A fitted model's guesses for known or invented materials (not calculations)

formula, symmetry, theory, Poisson ratio
Sn4TeSe2S, #10, ML-r2SCAN+rVV10, 0.261
PtIr3La2As4, #115, ML-r2SCAN meta-GGA, 0.358
SnRu3Nb2, #123, ML-r2SCAN meta-GGA, 0.357
PbHg2Ga2Ba2F16, #15, ML-r2SCAN meta-GGA, 0.344
ReNb7, #139, ML-r2SCAN meta-GGA, 0.406
Ga6Hf2Ge3Se18S5, #2, ML-r2SCAN+rVV10, 0.247
GaNp3Cs3Se8, #1, ML-r2SCAN+rVV10, 0.270
CoAsS4, #14, ML-r2SCAN meta-GGA, 0.218
Rh6Mo2NiFe3, #157, ML-r2SCAN meta-GGA, 0.318
Ni4PAs3, Pmm2, ML-r2SCAN meta-GGA, 0.334
BeCdS2, #115, ML-r2SCAN meta-GGA, 0.308
ZnAlSrBaGe, #12, ML-r2SCAN meta-GGA, 0.230
Ta2ScLaGe2, #99, ML-r2SCAN meta-GGA, 0.287
YMnW2O8, P-1, ML-r2SCAN+U, 0.312
Te2Cu3Co, P63/mmc, ML-r2SCAN meta-GGA, 0.330
Sc6SiSb, #200, ML-r2SCAN meta-GGA, 0.265